Compound & Space group & Theory & Remark & Estimated electronic band gap Eg with SOC included [eV] \\
\hline
Dy3In5O12 & No. 230 & ML-r2SCANh & 4f levels left out & 3.34 \\